| Formula | Space group | System | Functional | Result |
|---|---|---|---|---|
| Cu6ZnO8 | Fm-3m | (111) surface | ML-RPBE | adsorption energy of OH by RPBE 1.11 eV |
| TaNi2 | Immm | (110) facet | ML-BEEF-vdW, on RPBE's structures | adsorption energy of O by BEEF-vdW -1.39 eV |
| CaNi3Al2 | Cmmm | (110) facet | an ML model of the study of adsorption in HSE06+D4 (starting from r2SCAN's structures) | adsorption energy of H by HSE06+D4 -0.92 eV |
| Hf3Fe | P42/nbc | (110) surface | ML-RPBE | adsorption energy of N by RPBE -2.67 eV |
| V6AlGe | Pm-3 | (100) facet | ML-RPBE | adsorption energy of H by RPBE -0.83 eV |
| V5SiO8 | Cmmm | (001) facet | ML-RPBE | adsorption energy of H by RPBE -0.45 eV |
| Lu(OH)3 | R-3 | (0001) surface | ML-RPBE | adsorption energy of C by RPBE 4.80 eV |
| HfMn | Pm-3m | (110) facet | ML-RPBE | adsorption energy of C by RPBE 0.95 eV |
| Ti2MgN3 | Immm | (130) facet | ML-r2SCAN meta-GGA | adsorption energy of H by r2SCAN 0.04 eV |
| GaCl2InAl | P4/nmm | (001) surface | ML-r2SCAN meta-GGA | adsorption energy of H by r2SCAN 0.63 eV |
| Sc4MnRh5 | P4/mmm | (101) facet | ML-RPBE | adsorption energy of S by RPBE -2.54 eV |
| MnV4Fe5Co2 | P6_3/mmc | (10-10) facet | ML-r2SCAN meta-GGA | adsorption energy of O by r2SCAN -2.49 eV |
| ordered Mg0.5Hg0.5S | Pna2_1 | (010) facet | ML-RPBE | adsorption energy of N by RPBE 2.13 eV |
| Ti3NbAl2 | P-3m1 | (0001) facet | an ML model of the study of adsorption in HSE06+D4 (starting from r2SCAN's structures) | adsorption energy of O by HSE06+D4 -3.09 eV |
| FeTa4S8 | P6_3/mmc | (0001) facet | ML-RPBE | adsorption energy of H by RPBE 0.08 eV |
| HoTaB4 | P6/mmm | (0001) facet | ML-RPBE | adsorption energy of H by RPBE -1.00 eV |